Machine-learning estimates, not calculations

At the ML-estimated r²SCAN+rVV10 level, an YSe(100)/BaZnF4(110) stack (remark: this method failed a lab check: work of separation) shows a W_sep of 0.85 J/m². At the ML-estimated r²SCAN+rVV10 level, a Cu3Au(100)/LaGa2(10-12) stack shows a W_sep of 2.65 J/m². According to ML-estimated r²SCAN+rVV10, a TiAl(110)/ZrW2(110) stack has a W_sep of 4.07 J/m². According to ML-estimated r²SCAN+rVV10, a Ta3AlC2(0001)/B6P(01-12) stack (remark: this method failed a lab check: work of separation) has a W_sep of 5.04 J/m².